Machine-learning estimates, not calculations

zincblende SiGe, V_Ge-Pt_Ge, an ordered alloy / ML-estimated HSE06 / pair binding energy (energy released on pairing) for Fermi energy at mid-gap 1.2 eV
alpha-Al2O3 (space group R-3c), Nb_Al-Ge_Al / estimated HSE06 / pair binding energy (energy released on pairing) for Ge_Al^0 + Nb_Al^0 -> (Ge_Al–Nb_Al)^0 0.98 eV